Estimated by a model fitted to DFT

HfZrO4 (Pc), Mg on Zr's site next to a vacancy of O, an ordered alloy; surrogate HSE06; neutral-state association energy: 6.87 eV
zinc-blende AlAs (F-43m), fluorine replacing an arsenic atom next to the aluminum vacancy; ML-estimated HSE06; binding energy evaluated at the conduction band's bottom: 0.96 eV
wurtzite ZnO, nearest-neighbor pair of a Zn vacancy and substitutional Sc on the Zn sublattice; surrogate HSE06; binding energy (positive if they attract) (between neutral defects): 2.54 eV
bulk hexagonal BN, Al_B-Cu_B complex; surrogate HSE06 (remark: shallow levels aren't counted); -1/-2 level relative to the VBM: 3.15 eV
InGaZnO4 (P2/m), complex of a N_O substitution and S at an O site, an ordered alloy; ML-estimated HSE06; binding energy (attraction positive) for N_O(-1) + S_O(0) → N_O–S_O(-1): 0.06 eV
hexagonal La2O3, Y interstitial in charge state +3; estimated r2SCAN; hopping barrier for long-range diffusion: 1.58 eV
orthorhombic Si2N2O, substitutional P on the N site paired with C substituting for O at nearest-neighbour distance; surrogate HSE06; binding energy associated with C_O(+1) + P_N(+1) → C_O–P_N(+2): 1.51 eV
YF3 (Pnma), F-site S with an adjacent F vacancy in charge state 0, orthorhombic; estimated r2SCAN; migration barrier: 1.04 eV
GaN (P63mc), Cl migration by the vacancy mechanism, wurtzite, on N's site, paired with a vacancy of N, charge +3; ML-estimated HSE06; activation energy for migration: 4.05 eV
Si3N4 (P63/m), vacancy-mediated C diffusion, β-phase, on N's site, paired with a vacancy of N, charge -2; ML-predicted HSE06; migration enthalpy: 4.96 eV
zinc-blende GaP (F-43m), extra Li atom between lattice sites next to the Ga vacancy; ML-HSE06 (remark: shallow levels aren't counted); transition level above valence band (-1/-2): 0.41 eV
zinc-blende CdTe, Zr on interstitial sites with charge +2; ML-estimated r2SCAN; migration enthalpy: 1.2 eV